Calculated results with some random noise added

With approximate HSE06, we obtain for the Ca_Al-C_Al associate in alpha-aluminum oxide (remark: the host may rearrange around C_Al–Ca_Al(+2)) an association energy (energy cost of separating the pair) for C_Al• + Ca_Al• ⇌ (C_Al-Ca_Al)•• of 1.34 eV. Calculations on the Si_Ga-Mn_Ga associate in GaN (gallium(III) nitride) with approximate HSE06 yield an association energy (energy cost of separating the pair) for Mn_Ga′ + Si_Ga• ⇌ (Mn_Ga-Si_Ga)× of 0.32 eV. With approximate HSE06, we obtain for the H_i-F_O associate in tetragonal STO (I4/mcm, #140) (remark: sensitive to the host's soft mode; the perfect host can distort, which the reference lacks) an association energy (energy cost of separating the pair) for neutral defects of 0.2 eV. With approximate HSE06, we obtain for Al on Ge's site next to a vacancy of Ge in diamond-cubic Ge (Fd-3m) (remark: Al_Ge–v_Ge(-2) may not be converged) an association energy (energy cost of separating the pair) for neutral defects of 0.9 eV. Calculations on the Ca_Hf-C_O associate in m-hafnia with approximate HSE06 (remark: the host may rearrange around Ca_Hf(0)) yield an association energy (energy cost of separating the pair) for neutral defects of 4.74 eV. Calculations on the Li_i-Sn_Si associate in Si (silicon) with approximate HSE06 yield an association energy (energy cost of separating the pair) for n-type limit, E_F = E_c of -0.03 eV. Calculations on the F_O-Al_Y associate in cubic yttria with approximate HSE06 yield an association energy (energy cost of separating the pair) for Al_Y• + F_O• ⇌ (Al_Y-F_O)•• of 0.72 eV. With approximate HSE06, we obtain for the V_O-C_O associate in monoclinic gallium(III) oxide (remark: C_O–v_O(+6) may not be converged; the host may rearrange around C_O–v_O(+6); C_O(+5) may not be converged) an association energy (energy cost of separating the pair) for Fermi level at the host's own trapped hole's level of -2.29 eV. With approximate HSE06, we obtain for the H_i-Cl_O associate in cuprite (copper(I) oxide) (remark: the host may rearrange around Cl_O(-1)) an association energy (energy cost of separating the pair) for Cl_O′ + H_i× ⇌ (Cl_O-H_i)′ of 1 eV. With approximate HSE06, we obtain for the Mg_Si-C_O associate in α-quartz silicon dioxide (remark: the host may rearrange around Mg_Si(0)) an association energy (energy cost of separating the pair) for C_O× + Mg_Si× ⇌ (C_O-Mg_Si)× of 4.75 eV. With approximate HSE06, we obtain for Al on Zr's site next to Ti on Hf's site in HfZrO4 (Pc) (an ordered alloy) an association energy (energy cost of separating the pair) for Al_Zr× + Ti_Hf× ⇌ (Al_Zr-Ti_Hf)× of 0.24 eV. With approximate HSE06, we obtain for the Te_As-Be_Ga associate in CuAu-type InGaAs2 (ordered alloy) an association energy (energy cost of separating the pair) for n-type limit, E_F = E_c of 0.56 eV. Calculations on the Zn_Al-Ge_Al associate in AlN (aluminum nitride) with approximate HSE06 yield an association energy (energy cost of separating the pair) for Ge_Al• + Zn_Al× ⇌ (Ge_Al-Zn_Al)• of 0.09 eV. Calculations on the H_i-Mg_Zn associate in InGaZnO4 (IGZO) (P2/m, #10) (ordered alloy) with approximate HSE06 yield an association energy (energy cost of separating the pair) for E_F = E_v + E_g/2 of -0.26 eV. Calculations on the Te_Sb-Be_Ga associate in GaSb (gallium antimonide) with approximate HSE06 yield an association energy (energy cost of separating the pair) for neutral defects of 1.91 eV. Calculations on As on B's site next to As on B's site in cubic BAs (F-43m) with approximate HSE06 yield an association energy (energy cost of separating the pair) for As_B• + As_B• ⇌ (As_B-As_B)•• of -0.37 eV. With approximate HSE06, we obtain for vanadium at the silicon position paired with a silicon-on-carbon antisite in 4H-silicon carbide an association energy (energy cost of separating the pair) for Si_C× + vanadium_Si• ⇌ (Si_C-vanadium_Si)• of 1.16 eV. Calculations on the V_Te-Cl_Te associate in ZnTe (zinc telluride) with approximate HSE06 (remark: v_Te can rearrange into a lower defect) yield an association energy (energy cost of separating the pair) for Cl_Te• + V_Te•• ⇌ (Cl_Te-V_Te)••• of -0.9 eV. With approximate HSE06, we obtain for the H_i-F_i associate in zinc-blende SiGe (F-43m, #216) (ordered alloy) (remark: F_i can rearrange into a lower defect) an association energy (energy cost of separating the pair) for F_i′ + H_i• ⇌ (F_i-H_i)× of 1.26 eV.